Rough figures, taken from calculations and perturbed at random

| Compound | Case | Theory | Remark | -2/-3 level, VBM-referenced [eV] |
|---|---|---|---|---|
| monoclinic HfO2 | substitutional Ti on the Hf sublattice beside C on the O site | approximate HSE06 | some electrons of C_O–Ti_Hf(-3) may be the host's own | 4.97 |